ML-HSE06 predicts that Ba2CoRuO6 [P63/mmc] has a predicted band-gap energy of 2.34 eV.
ML-r2SCAN+rVV10 with HSE06 band edges gives the RuAl(110)/single-layer ZrS3 contact (remark: this method failed a lab check) a φBn of 0.21 eV.
ML-r2SCAN+rVV10 predicts that Pmc21 AlInN2(010) [wurtzite (10-10)] on F-43m Li2AgSb(110) (remark: this method failed a lab check) has a work of separation W_sep of 1.47 J/m².
ML-HSEsol gives Mn2TaCu3Be4 [P-42m] (remark: without LO-TO splitting) a highest phonon wavenumber at q = 0 (without LO–TO splitting) of 591 1/cm.
ML-r2SCAN with HSE06 band edges predicts that the H_i defect in aluminum molybdate (Al2Mo3O12) [No. 60] (at the chemical potential limit most favorable to the defect) (remark: further charges may be stable) has a formation energy (EF = Eg/2) of 0.49 eV.
ML-r²SCAN predicts that a pair of Cr_Mg and Mg_Cr antisite defects in Mg4Cr3Fe4CoO16 [No. 2] (charge: 0) has an antisite pair formation energy (nearby sites) of 0.63 eV.
ML-r2SCAN+rVV10 gives amorphous AlSbTeSe (atomic ratio Al:Sb:Te:Se = 12:11:60:17) (remark: a learned potential made the glass) a Young's modulus (Y) of 21.1 GPa.
ML-r2SCAN+rVV10 with HSE06 band edges predicts that a P-6m2 MoC(11-20) contact on Pnma ThS2(001) (remark: this method failed a lab check) has a φBn of 0.13 eV.
ML-r2SCAN+rVV10 with HSE06 band edges gives I4/mmm Ca4P2O(001) on Pca21 ZrO2(100), fit 2 a valence band offset ΔEv (positive if lower in the substrate) of 3.47 eV.
ML-r²SCAN predicts that a (0 0 1) slab of HfV2B4 [No. 71] has a work function φ of 3.89 eV.
ML-r2SCAN+rVV10 with HSE06 band edges gives P63/mmc WSe2(0001) on Pca21 CoAsS(120) a valence band offset ΔEv (positive if lower in the substrate) of 0.67 eV.
ML-r2SCAN with HSE06 band edges gives Ti3Cu4 on 3C-SiC(001) (remark: this method failed a lab check) a φBn of 0.21 eV.
ML-r2SCAN+rVV10 with HSE06 band edges predicts that a film of Pt(111) on Y2Si2O7(110) (thortveitite type) has a φBn of 3.32 eV.
ML-r²SCAN gives a (0 0 1) slab of Sr2ErTaO6 [No. 14] (remark: 4f levels left out) a valence band maximum below the vacuum level of 4.77 eV.
ML-r²SCAN gives ZnTe(110) with a ScB12 overlayer an interfacial energy per unit area (γ_int) of 1.72 J/m².
ML-r2SCANh predicts that HfGe53 [F-43m] has a predicted band-gap energy of 0.77 eV.